All values below are estimates from a machine-learned model of what the named method would give, not calculations or measurements. Some random noise has been added.

Estimated relaxed separation work for Ag(111)/HfO2(001) (baddeleyite structure) with S at a dose of 1.2e15 cm^-2 between film and substrate (remark: this method failed a lab check: a work of adhesion's change between two substrates) (estimated r²SCAN+rVV10): about 0.3 J/m2.
Estimated relaxed separation work (lower of the values for leaving the impurity on the film or on the substrate) for a layer of RuAl(110) on a substrate of Al2O3(100) (β-gallia structure) with Cl impurities at 9.2e14 cm⁻² sandwiched between them (remark: not checked against measurements) (estimated DFT-r2SCAN): 0.21 J/m2.
Result for ZnO(11-20) (wurtzite structure) coated with Pd(111), with 1.3e15 N atoms per square centimetre at the boundary (remark: this method failed a lab check: a work of adhesion's change between two substrates), estimated r²SCAN+rVV10 level, relaxed work of separation (cost per unit area of detaching the film, with the impurity on the more favourable face): about 0.3 J/m2.
The short answer is that the estimated r²SCAN+rVV10 relaxed interfacial work of separation for a layer of Cu(001) on a substrate of N-ended TaN(0001) (tungsten carbide structure) with a sheet density of 1.1e15 O atoms per cm² sandwiched between them (remark: this method has passed no lab check, and failed one on pairs that react) is 0.70 J/m2.
The estimated r²SCAN+rVV10 relaxed work of separation (impurity left on the energetically preferred surface) for Al(001) bonded to TiSi2(111) (C54 structure) with a sheet density of 1.0e15 P atoms per cm² in between (remark: this method has passed no lab check, and failed one on pairs that react) is about 1.2 J/m2.
